Values estimated by a neural network for materials that may not exist (not calculations).

When ordered Sr₃.₅Ca₀.₅O₃F₂ (Pm, No. 6) is calculated with ML-DFT (r2SCAN), the formation energy from the elements is -3.36 eV/atom.
We ran ML-DFT (r2SCAN) on amorphous Si40Y32Ti28 oxide (remark: a learned potential made the glass) and found that its formation energy per atom is -3.26 eV/atom.
We ran ML-r2SCAN+rVV10 on Pa (101) (I4/mmm) grown on HfGeTe₄ (010) (Cmc2₁) (remark: this method failed a lab check) and found that its ideal work of separation (W_sep) is 1.63 J/m^2.
When Be₁₅BiTe₁₆ (Im3̄m, No. 229) is calculated with ML-HSEsol, the predicted electronic band gap is 0.04 eV.